Machine-learning estimates, not calculations

At the ML-hybrid DFT (HSE06) level, a zirconium–hafnium defect pair (Zr_W–Hf_W) in 2H-Se2W (P6_3/mmc) (remark: shallow levels aren't counted) shows a transition level above valence band (-2/-3) of 1.15 eV.
At the surrogate hybrid DFT (HSE06) level, a niobium–copper defect pair (Nb_Hf–Cu_Hf) in monoclinic HfO2 shows a binding energy (positive if they attract) (Cu_Hf(-1) + Nb_Hf(+1) → Cu_Hf–Nb_Hf(0)) of 0.51 eV.
According to ML-estimated hybrid DFT (HSE06), a niobium–chlorine defect pair (Nb_C–Cl_C) in 4H-CSi (remark: shallow levels aren't counted) has a transition level above valence band (+2/+1) of 2.2 eV.
At the ML-predicted DFT (r2SCAN) level, zinc-vacancy-assisted migration of zinc-site rhenium in wurtzite OZn (neutral charge state) shows a migration barrier of 1.81 eV.
At the surrogate hybrid DFT (HSE06) level, a lanthanum–arsenic defect pair (La_Ga–As_O) in beta-Ga2O3 (C2/m) (remark: shallow levels aren't counted) shows a transition level above valence band (+3/+1) of 1.82 eV.
At the estimated hybrid DFT (HSE06) level, C on Ga's site next to Hf on Ga's site in wurtzite GaN (P63mc) shows a binding energy (positive if they attract) (Fermi level at mid-gap) of 0.04 eV.
According to ML-hybrid DFT (HSE06), a chromium–lithium defect pair (Cr_i–Li_Mo) in 2H-MoS2 (P6_3/mmc) (remark: shallow levels aren't counted) has a transition level above valence band (0/-1) of 0.53 eV.
According to estimated hybrid DFT (HSE06), an antimony–nitrogen defect pair (Sb_In–N_O) in bixbyite In2O3 has a binding energy (positive if they attract) (N_O(+4) + Sb_In(+2) → N_O–Sb_In(+6)) of -2.43 eV.
According to surrogate hybrid DFT (HSE06), a carbon–arsenic defect pair (C_O–As_Al) in alpha-Al2O3 (R-3c) has a binding energy (positive if they attract) (As_Al(+2) + C_O(+3) → As_Al–C_O(+5)) of -1.07 eV.
At the surrogate hybrid DFT (HSE06) level, a hydrogen–fluorine defect pair (H_i–F_Te) in cubic TeZn shows a binding energy (positive if they attract) (F_Te(+1) + H_i(-1) → F_Te–H_i(0)) of 1.47 eV.
At the estimated hybrid DFT (HSE06) level, a titanium–sulfur defect pair (Ti_Si–S_Si) in c-Si shows a binding energy (positive if they attract) (S_Si(+1) + Ti_Si(0) → S_Si–Ti_Si(+1)) of 0.78 eV.
At the surrogate hybrid DFT (HSE06) level, an oxygen–nitrogen defect pair (O_C–N_C) in cubic diamond (C) (remark: shallow levels aren't counted) shows a transition level above valence band (0/-1) of 3.42 eV.
At the estimated hybrid DFT (HSE06) level, a vacancy–tin defect pair (V_Ge–Sn_Ge) in zinc-blende GeSi (F-43m) (an ordered alloy) shows a binding energy (positive if they attract) (Sn_Ge(0) + v_Ge(-2) → Sn_Ge–v_Ge(-2)) of 0.53 eV.
At the ML-DFT (r2SCAN) level, diffusion of interstitial yttrium in ordered crystalline GaInO4Zn (3+ charge state) shows a migration barrier of 1.5 eV.
According to estimated hybrid DFT (HSE06), a nitrogen–carbon defect pair (N_i–C_i) in 2H-AlN (remark: shallow levels aren't counted) has a transition level above valence band (+3/+1) of 1.1 eV.
At the ML-predicted hybrid DFT (HSE06) level, a copper–nitrogen defect pair (Cu_i–N_O) in α-quartz O2Si (P3_221) (remark: shallow levels aren't counted) shows a transition level above valence band (+2/+1) of 0.73 eV.
At the estimated hybrid DFT (HSE06) level, a fluorine–nitrogen defect pair (F_i–N_O) in rock-salt MgO (remark: shallow levels aren't counted) shows a transition level above valence band (+2/+1) of 1.22 eV.
At the surrogate DFT (r2SCAN) level, diffusion of interstitial cadmium in tetragonal O2Zr (2+ charge state) shows a migration barrier of 1.79 eV.
According to ML-estimated hybrid DFT (HSE06), a nitrogen–boron defect pair (N_P–B_In) in cubic InP (F-43m) has a binding energy (positive if they attract) (B_In(0) + N_P(0) → B_In–N_P(0)) of -0.3 eV.
At the ML-predicted DFT (r2SCAN) level, gold-vacancy-assisted migration of gold-site indium in fcc Au shows a migration barrier of 0.87 eV.
According to ML-DFT (r2SCAN), rhodium-vacancy-assisted migration of rhodium-site gold in fcc Rh has a migration barrier of 1.78 eV.
At the ML-hybrid DFT (HSE06) level, C on Te's site next to interstitial Cr in zinc-blende CdTe (F-43m) shows a binding energy (positive if they attract) (between neutral defects) of 2.2 eV.
At the ML-predicted hybrid DFT (HSE06) level, In on Sn's site next to interstitial Na in α-SnO (P4/nmm) shows a binding energy (positive if they attract) (between neutral defects) of 0.92 eV.
At the ML-predicted hybrid DFT (HSE06) level, P on Zr's site next to Y on Hf's site in HfZrO4 (Pc) (an ordered alloy) shows a binding energy (positive if they attract) (P_Zr(-3) + Y_Hf(-1) → P_Zr–Y_Hf(-4)) of -0.12 eV.